Estimated by a model fitted to DFT

Pm-3m YZn(110) on Im-3m Mo(110); ML-r2SCAN+rVV10; work of separation 3.43 J m⁻²
Fm-3m Co2FeAl(111)/P6_3/mmc ScTe(10-10); ML-r2SCAN+rVV10; work of separation 2.13 J m⁻²